glassy tellurium aluminum oxide (Al/(Te+Al) = 0.35) by ML-r2SCAN+rVV10 (remark: a learned potential made the glass) => ΔE_form -1.7 eV/atom
Bi2Si3O9 in P63/m, N on O's site by ML-HSE06 (remark: further charges may be stable) => E(-1/0) - E_VBM 1.9 eV
Ag2 Hg1 Si1 Te4 in I4̄, No. 82 by ML-r2SCAN => K0 44 GPa
glassy Ge–As–Te–Se (39 at.% Ge, 21 at.% As, 29 at.% Te and 11 at.% Se) by ML-r2SCAN+rVV10 (remark: a learned potential made the glass) => ΔE_form 0.0 eV/atom
YNi/c-BN(110) by ML-r2SCAN with HSE06 band edges (remark: this method failed a lab check) => n-type Schottky barrier height 2.5 eV
Ag4 Au7 Co5 Ga4 in P3m1, No. 156 by ML-PBEsol => room-temperature resistivity 18 μΩ-cm
Al1 Te3 Zr1 in R3m, No. 160 by ML-r2SCAN+rVV10 (remark: without LO-TO splitting) => ω_max(Γ) 356 cm-1
β-Al₀.₅In₀.₂₅Ga₁.₂₅O₃/β-AlGa₀.₅In₀.₅O₃ heterojunction on β-Al₀.₇₅Ga₁.₂₅O₃(001) by an ML model of a dielectric-dependent hybrid + SOC (remark: this method failed a lab check) => ΔEc (β-AlIn₀.₅Ga₀.₅O₃ relative to β-Al₀.₅In₀.₂₅Ga₁.₂₅O₃) -0.1 eV
TiCu₂Al/silicon(110) by ML-r2SCAN => interface energy per unit area 0.9 J/m2
rock-salt lithium iodide (100)/trigonal SrGeTeO₆(0001) by ML-r2SCAN+rVV10 with HSE06 band edges => ΔEv (LiI relative to SrGeTeO₆) 1.0 eV
C₂₀H₃₄N₄O₈Pd in P1̄, No. 2 by ML-r2SCAN+rVV10 => hole effective mass mp* 20 m_0
Ag24 Au7 Cu1 in Imm2, No. 44 by ML-r2SCAN => predicted band-gap energy 0.0 eV